Learned estimates of DFT results

Within ML-r2SCAN+rVV10, C₁₀H₁₄ClNO₃ [#4] is found to have a B0 of 13.3 GPa.